Surrogate-model predictions (not calculations)

We ran ML-r²SCAN on ErGa₂ on N-terminated diamond (111) and found that its interface energy is 4.16 J/m².
We ran ML-r²SCAN on HfNi₂Ga on 3C-SiC (110) and found that its interface energy is 1.75 J/m².
When YIn3 on Si(001), with segregated In is calculated with ML-r²SCAN, the interface energy is 0.71 J/m².
We ran ML-r²SCAN on Ni₃Ge on c-BN (001) and found that its interface energy is 4.28 J/m².
When VN on 4H-SiC (0001) is calculated with ML-r²SCAN, the interface energy is 0.30 J/m².
When Ti2Cu3 on GaN(000-1) is calculated with ML-r²SCAN, the interface energy is -0.22 J/m².
We ran ML-r²SCAN on Ti₅Ge₃ on AlGaAs₂ (001) and found that its interface energy is 0.51 J/m².
When NiAs₂ on Ga₂AsP (001) is calculated with ML-r²SCAN, the interface energy is 1.05 J/m².
When Nb₃Au on GaN (000-1) is calculated with ML-r²SCAN, the interface energy is 0.76 J/m².
When MgAu on CdTe(110) is calculated with ML-r²SCAN, the interface energy is 0.37 J/m².
When VRh₃ on InAlP₂ (001) is calculated with ML-r²SCAN, the interface energy is -0.08 J/m².
When NiGe on InP (100) is calculated with ML-r²SCAN, the interface energy is 0.98 J/m².
We ran ML-r²SCAN on HfRu on AlAs (001) and found that its interface energy is 1.27 J/m².
We ran ML-r²SCAN on Au₂Ga on GaAs (110) and found that its interface energy is 0.56 J/m².
When FeB₄ on ZnO (000-1) is calculated with ML-r²SCAN, the interface energy is 0.66 J/m².
We ran ML-r²SCAN on Hf₃Rh₅ on Ge (100) and found that its interface energy is 0.76 J/m².
When TiPt₃ on Ge (110) is calculated with ML-r²SCAN, the interface energy is 0.51 J/m².
We ran ML-r²SCAN on VN on Ga₂AsP (001) and found that its interface energy is 0.95 J/m².
We ran ML-r²SCAN on HfGa₃ on AlN (0001) and found that its interface energy is 1.84 J/m².
When YIr on SiGe (110) is calculated with ML-r²SCAN, the interface energy is -0.09 J/m².
When TiPt₃ on InGaP₂ (001) is calculated with ML-r²SCAN, the interface energy is 0.65 J/m².
We ran ML-r²SCAN on C₄₉-TiSi₂ on ZnTe (001) and found that its interface energy is 0.86 J/m².
We ran ML-r²SCAN on NbRh on AlGaAs₂ (110) and found that its interface energy is 0.59 J/m².
We ran ML-r²SCAN on Pt₃In on c-BN (110) and found that its interface energy is 3.72 J/m².
We ran ML-r²SCAN on Pd₂Si on InP (110) and found that its interface energy is 0.87 J/m².
When ScPd₃ on AlN (10-10) is calculated with ML-r²SCAN, the interface energy is 1.69 J/m².
When Ti3Pt on AlGaN2(000-1) is calculated with ML-r²SCAN, the interface energy is -0.85 J/m².
We ran ML-r²SCAN on CuAl₂ on CdSe (0001) and found that its interface energy is 0.37 J/m².
When ScNi on GaN(000-1) is calculated with ML-r²SCAN, the interface energy is -0.18 J/m².
When WB₂ on O-terminated diamond (110) is calculated with ML-r²SCAN, the interface energy is -0.61 J/m².
When ZrNi on ZnS (110) is calculated with ML-r²SCAN, the interface energy is -0.40 J/m².
We ran ML-r²SCAN on ErAu2 on CdS(10-10) and found that its interface energy is -0.53 J/m².